the interface of In0.6875Ga0.3125As0.8125P0.1875 with In0.5625Ga0.4375As0.8125P0.1875 grown on In0.3125Ga0.6875As(001) was studied in ML-HSE06 + spin-orbit coupling (remark: this method failed a lab check), where its conduction band lineup (second layer measured from the first layer) equals 0.1 eV.